Estimates for ideal, clean interfaces

Task: estimate the estimated r²SCAN+rVV10 result for TaB₂ (0001) on IrO₂ (101).
Answer: W_sep 5.73 J/m²

Q: What does estimated r²SCAN+rVV10 give for Zr₅Si₃ (101̄0) on TiSb₂ (101)?
A: The W_sep is 2.9 J/m².

Q: What does estimated r²SCAN+rVV10 give for ferroelectric orthorhombic HfO₂ (110) on Cu₂SiS₃ (010)?
A: The W_sep is 1.7 J/m².

Q: What does estimated r²SCAN+rVV10 give for R-3m As(0001) on R-3m Sb(01-15)?
A: The W_sep is 0.3 J/m².

Q: What does estimated r²SCAN+rVV10 give for Pm-3m FeCo(110) on Pnma LaLuO3(100) (remark: this method failed a lab check: work of separation)?
A: The W_sep is 1.72 J/m².

Task: estimate the estimated r²SCAN+rVV10 result for ScAl₃ (110) on tetragonal YSi₂ (001).
Answer: W_sep 2.49 J/m²

Q: What does estimated r²SCAN+rVV10 give for ZrIr₃ (100) on Zr₃Te (100)?
A: The W_sep is 4.8 J/m².

Q: What does estimated r²SCAN+rVV10 give for NbIr (101) on ScPd₃ (100)?
A: The W_sep is 3.79 J/m².

Task: estimate the estimated r²SCAN+rVV10 result for AlAs (110) on MgGeAs₂ (110).
Answer: W_sep 1.68 J/m²

Q: What does estimated r²SCAN+rVV10 give for Au (110) on HfGe₂ (010)?
A: The W_sep is 2.49 J/m².

Task: estimate the estimated r²SCAN+rVV10 result for Pm-3m LuPd(100) on P-31m CdAs2O6(10-10) (remark: this method failed a lab check: work of separation).
Answer: W_sep 5.64 J/m²

Q: What does estimated r²SCAN+rVV10 give for Pt (111) on LiCl (100) (remark: this method failed a lab check: work of separation)?
A: The W_sep is 0.56 J/m².

Task: estimate the estimated r²SCAN+rVV10 result for Zr₅Te₆ (112̄0) on CuInSe₂ (110) (remark: this method failed a lab check: work of separation).
Answer: W_sep 1.05 J/m²

Task: estimate the estimated r²SCAN+rVV10 result for AuSn₄ (110) on Tl₂PtCl₆ (110) (remark: this method failed a lab check: work of separation).
Answer: W_sep 0.47 J/m²

Q: What does estimated r²SCAN+rVV10 give for Fm-3m SrCl2(111) on Fm-3m Cs2PbCl6(111)?
A: The W_sep is 0.18 J/m².

Q: What does estimated r²SCAN+rVV10 give for CoAl (110) on TaN (101̄0) (P6̄m2)?
A: The W_sep is 2.41 J/m².

Task: estimate the estimated r²SCAN+rVV10 result for Pnma YFeO3(100) on F-43m InAs(110).
Answer: W_sep 0.82 J/m²

Task: estimate the estimated r²SCAN+rVV10 result for LiCoO₂ (101̄4) on ThOS (001).
Answer: W_sep 0.59 J/m²

Q: What does estimated r²SCAN+rVV10 give for Ni₃Si (111) on Pb (100)?
A: The W_sep is 2 J/m².

Q: What does estimated r²SCAN+rVV10 give for Ni (100) on ZnGa₂Se₄ (001) (remark: this method failed a lab check: work of separation)?
A: The W_sep is 2.26 J/m².

Task: estimate the estimated r²SCAN+rVV10 result for V₂B₃ (111) on Li (110).
Answer: W_sep 2.26 J/m²

Q: What does estimated r²SCAN+rVV10 give for Ir(111) on SnO2-ended BaSnO3(001) (cubic perovskite structure) (remark: this method failed a lab check: a work of adhesion's change between two substrates)?
A: The W_sep is 2.11 J/m².

Q: What does estimated r²SCAN+rVV10 give for Zr (101̄0) on Cu₂ZnSiS₄ (110) (remark: this method failed a lab check: work of separation)?
A: The W_sep is 2.25 J/m².

Q: What does estimated r²SCAN+rVV10 give for Pd₃Sn (100) on CuAl (001)?
A: The W_sep is 4.64 J/m².